Approximate values from a learned model

Within ML-r2SCAN meta-GGA, Ni3Si4 [Pm] is found to have a ΔEf of -0.36 eV atom⁻¹.
HfCr2Ge [Ama2] was studied in ML-r2SCAN meta-GGA, where its compression modulus equals 103 GPa.
Within ML-r2SCAN meta-GGA, the (01-11) surface plane of Dy2O2(SiN2) [P-3m1, #164] (remark: 4f levels left out) is found to have a VBM depth below vacuum of 4.75 eV.
Within ML-r2SCAN meta-GGA, Sc5Mg4Zr [P4/mmm] is found to have a bare plasma frequency ωpl of 2.91 eV.
Within ML-r2SCAN meta-GGA, the (010) surface of K3CaSi4 [Pnma] is found to have a surface energy σ of 0.32 J/m^2.
Within ML-HSE06 + spin-orbit coupling, the AlAs1−xPx (x = 0.4375)/InxGa1−xP (x = 0.375) heterojunction grown on ZnSe(110) (remark: this method failed a lab check) is found to have a band offset CBM(second layer) − CBM(first layer) of 0.22 eV.
Within ML-r2SCAN+rVV10, bixbyite-structured indium oxide (110) with an iridium(111) overlayer (remark: this method failed a lab check) is found to have a reversible work per unit area to separate the interface into two free surfaces of 1.85 J/m^2.
Tl2UO2S2 [C2/m, #12] was studied in ML-r2SCAN meta-GGA, where its compression modulus equals 26.6 GPa.